Within ML-DFT-r2SCAN, Cs8Be4TeS7 [P21/m] (temperature: 300) is found to have a mean lattice thermal conductivity with one isotope of each element at 300 K by the Boltzmann equation in r2SCAN of 0.38 W/(m K).
tetragonal Cu₂FeInTe₄ [I4̄, No. 82] (T/K = 300) was studied in ML-r2SCAN+rVV10, where its isotopically pure lattice thermal conductivity equals 7.0 W/(m K).
hexagonal Cs₃B₆H₁₂Se₄I [P6₃mc, No. 186] (T/K = 300) was studied in ML-DFT-r2SCAN, where its isotopically pure lattice thermal conductivity equals 0.56 W/(m K).
Within ML-r2SCAN+rVV10, hexagonal RbSbO₃ [P6₃22, No. 182] is found to have a mean lattice thermal conductivity with one isotope of each element at 300 K by the Boltzmann equation in r2SCAN of 6.2 W/(m K).
Within ML-DFT-r2SCAN, triclinic K₂TlY₂ScS₆ [P1̄, No. 2] (T/K = 300) is found to have an isotopically pure lattice thermal conductivity of 1.47 W/(m K).
Within ML-DFT-r2SCAN, La2Be2SbAsO2 [P4mm] (at 300 K) is found to have an isotopically pure lattice thermal conductivity of 8.1 W/(m K).
TlPrTe4 [P4/nbm] (at 300 K) was studied in ML-r2SCAN+rVV10, where its isotopically pure lattice thermal conductivity equals 0.67 W/(m K).
Within ML-r2SCAN+rVV10, orthorhombic Fe₂SbAsO₆ [Fmmm, No. 69] (T/K = 300) is found to have an isotopically pure lattice thermal conductivity of 3.4 W/(m K).
Within ML-r2SCAN+rVV10, orthorhombic NbCu₃O₂(SeO₃)₂I [Pmmn, No. 59] (T/K = 300) is found to have an isotopically pure lattice thermal conductivity of 1.89 W/(m K).
K2RbAlSb2 [Ibam] was studied in ML-DFT-r2SCAN, where its mean lattice thermal conductivity with one isotope of each element at 300 K by the Boltzmann equation in r2SCAN equals 0.99 W/(m K).
Within ML-DFT-r2SCAN, tetragonal K₂Sr₂Pb₂Cd₃Ge₄Se₁₆ [I4̄2d, No. 122] (temperature: 300) is found to have a mean lattice thermal conductivity with one isotope of each element at 300 K by the Boltzmann equation in r2SCAN of 0.293 W/(m K).
Within ML-r2SCAN+rVV10, trigonal Ni₃P₂Se₈ [P3̄m1, No. 164] (T/K = 300) is found to have an isotopically pure lattice thermal conductivity of 1.75 W/(m K).
orthorhombic Na₂Ca₃Si₂ [Pmc2₁, No. 26] (temperature: 300) was studied in ML-DFT-r2SCAN, where its mean lattice thermal conductivity with one isotope of each element at 300 K by the Boltzmann equation in r2SCAN equals 1.30 W/(m K).
monoclinic Lu₂HgO₄ [C2/m, No. 12] was studied in ML-DFT-r2SCAN, where its mean lattice thermal conductivity with one isotope of each element at 300 K by the Boltzmann equation in r2SCAN equals 4.9 W/(m K).
Within ML-DFT-r2SCAN, tetragonal BaPr₂CdO₅ [I4/mcm, No. 140] (T/K = 300) is found to have an isotopically pure lattice thermal conductivity of 2.19 W/(m K).
tetragonal Ba₄SbAsO [I4̄m2, No. 119] (T/K = 300) was studied in ML-r2SCAN+rVV10, where its isotopically pure lattice thermal conductivity equals 1.03 W/(m K).